ordered In1.75Ga0.25O3 in C2/c, No. 15, H_{i}, in the growth regime where the defect forms most readily by ML-r2SCAN with HSE06 band edges (remark: further charges may be stable) => defect formation energy E^f for a mid-gap Fermi level -0.5 eV
TiPt8 on AlGaN2(000-1) by ML-r2SCAN with HSE06 band edges (remark: this method failed a lab check) => Φ_Bn 1.9 eV
SrFrSbCl6 in P2_1, No. 4 by ML-r2SCAN+rVV10 => conduction-band effective mass 1.8 m_0
Zn2Co3V2 in R-3m, No. 166 by ML-DFT-r2SCAN => G 69 GPa
MoCuCo3Nb3O16 in P3m1, No. 156 by ML-r2SCAN+U => G 67 GPa
Al3NbO6 in Ia-3 by ML-DFT-r2SCAN => G 116 GPa
LiNaKAs (0001) surface in P6_3mc, No. 186 by ML-DFT-r2SCAN => ionization potential (IP) 1.7 eV
V3InC in Cmcm by ML-DFT-r2SCAN => plasma frequency 2.0 eV